Calculated results with some random noise added

The 1NN complex of N on the O sublattice with the Ga-on-Al substitution in θ-Al2O3 was studied in approximate HSE06, where its depth of the 0/-1 level below the CBM equals 4.08 eV.
Within approximate HSE06, germanium on the silicon site beside a C_Si substitution in β-Si3N4 is found to have a E_C − ε(-1/-2) of 2.05 eV.
A single C interstitial as a nearest neighbour of the Sn-on-C substitution in diamond was studied in approximate HSE06 (remark: Sn_C–C_i(+2) may not be converged; Sn_C–C_i(+1) may not be converged; at or just beyond a band edge in HSE06), where its +2/+1 level below the conduction band minimum equals 5.56 eV.
Within approximate HSE06, a complex of the O vacancy and a vacant O site in A-type La2O3 is found to have a transition level below conduction band (-3/-4) of -0.17 eV.
Within approximate HSE06, Ge on the Zr sublattice immediately neighbouring the Al-on-Zr substitution in m-ZrO2 (remark: the host may rearrange around Al_Zr–Ge_Zr(+1)) is found to have a transition level below conduction band (+1/0) of 4.6 eV.
Within approximate HSE06, an interstitial H atom in the first coordination shell of substitutional Sc on the Mg site in rock-salt MgO is found to have an energy of the +2/0 transition below the conduction band bottom of 2.2 eV.
Within approximate HSE06, Si on Sc's site next to a vacancy of Sc in bixbyite Sc2O3 (remark: the host may rearrange around Si_Sc–v_Sc(+3); the host may rearrange around Si_Sc–v_Sc(+2)) is found to have a +3/+2 transition level relative to the CBM (downward) of 4.69 eV.